Rough figures, taken from calculations and perturbed at random

When a nearest-neighbor pair of an indium atom occupying a silicon site and carbon on the silicon site in c-Si is calculated with approximate HSE06, the neutral binding energy is 0.68 eV.
We ran approximate HSE06 on the first-neighbour pair formed by an interstitial H atom and the As monovacancy in zinc-blende AlAs (F-43m) and found that its stabilization energy of the pair in v_As(-1) + H_i(-1) → v_As–H_i(-2) is 0.59 eV.